Estimates, from a fitted model

# ML-estimated highest phonon frequency [cm^-1]; ML-estimated Debye temperature [K]; ML-estimated Young's modulus [GPa]
Sb1 Sr1 V1: 241, 230, 71
CsTi3TaWO12: 979, 400, 154
LiNiAs0.96Sb0.04: 351, 310, 83
K2LiSc0.99Co0.01F6: 522, 420, 69
RhB12: 1087, 1000, 425
SrCuSO: 557, 300, 85
Ag2 Cl6 In2: 289, 140, 19.0
Co1 Cr3 F11: 647, 450, 97